Machine-learning estimates, not calculations

ML-estimated r2SCAN+rVV10 predicts that cubic LaBi(100) on top of cubic Rb2Se(111) (remark: this method failed a lab check: work of separation) has a work per unit area to separate the interface into two free surfaces of 0.3 J/m².
ML-estimated r2SCAN+rVV10 gives trigonal HfS2(0001) on top of orthorhombic AlInN2(010) [wurtzite (10-10)] a work per unit area to separate the interface into two free surfaces of 0.5 J/m².
ML-estimated r2SCAN+rVV10 gives Cmcm TiSi2(010) on P4/mmm TiAl(101) a work per unit area to separate the interface into two free surfaces of 3.7 J/m².
ML-estimated r2SCAN+rVV10 gives Pnma TiSi(210) on P2/c MgWO4(010) (remark: this method failed a lab check: work of separation) a work per unit area to separate the interface into two free surfaces of 0.8 J/m².
ML-estimated r2SCAN+rVV10 gives P21/c MoO2(10-1) on P3121 GaPO4(10-10) (remark: this method failed a lab check: work of separation) a work per unit area to separate the interface into two free surfaces of 1.1 J/m².
ML-estimated r2SCAN+rVV10 gives orthorhombic BaPd(111) on top of cubic Yb(100) a work per unit area to separate the interface into two free surfaces of 1.5 J/m².
ML-estimated r2SCAN+rVV10 gives R-3m TlSbTe2(01-12) on Pmn21 Ag3PSe4(010) a work per unit area to separate the interface into two free surfaces of 0.4 J/m².
ML-estimated r2SCAN+rVV10 predicts that cubic TaN(100) on top of orthorhombic Sr2Ge(100) (remark: this method failed a lab check: work of separation) has a work per unit area to separate the interface into two free surfaces of 0.8 J/m².
ML-estimated r2SCAN+rVV10 gives tetragonal SrMoO4(001) on top of cubic YN(100) a work per unit area to separate the interface into two free surfaces of 0.7 J/m².
ML-estimated r2SCAN+rVV10 gives tetragonal Mo5Ge3(110) on top of hexagonal Hf5Ge3(10-10) a work per unit area to separate the interface into two free surfaces of 3.9 J/m².
ML-estimated r2SCAN+rVV10 predicts that cubic LaMg2(111) on top of rhombohedral Sr3P2O8(0001) (remark: this method failed a lab check: work of separation) has a work per unit area to separate the interface into two free surfaces of 0.6 J/m².
ML-estimated r2SCAN+rVV10 predicts that cubic RuAl(110) on top of cubic YbPd(110) has a work per unit area to separate the interface into two free surfaces of 2.9 J/m².
ML-estimated r2SCAN+rVV10 gives trigonal Rb2PtC2(11-20) on top of cubic ZnS(110) a work per unit area to separate the interface into two free surfaces of 0.7 J/m².
ML-estimated r2SCAN+rVV10 predicts that P6/mmm BaAg5(10-10) on Cmcm HfSi2(001) has a work per unit area to separate the interface into two free surfaces of 1.8 J/m².
ML-estimated r2SCAN+rVV10 gives a Ti(0001) coating on LiAlO2(100) (remark: this method failed a lab check: a work of adhesion's change between two substrates) a reversible work per unit area to separate the interface into two free surfaces of 1.3 J/m².
ML-estimated r2SCAN+rVV10 gives orthorhombic ZrPtGe(001) on top of hexagonal Be(0001) a work per unit area to separate the interface into two free surfaces of 3.2 J/m².